Approximate values from a learned model for real and hypothetical materials (not simulated directly)

We ran ML-DFT (r2SCAN) on the (102) surface plane of YAcAl2O6 [P4/mmm] and found that its γ_surf is 1.70 J/m2.
We ran ML-DFT (r2SCAN) on RaLa5Ti7AlO24 [R3] and found that its optical dielectric constant calculated with r2SCAN is 5.61.